Estimated by a model fitted to DFT

- 3C-SiC, vacancy-assisted N on C sites (with V_C), q = 0: ML-estimated HSE06 rate-limiting migration barrier 4.29 eV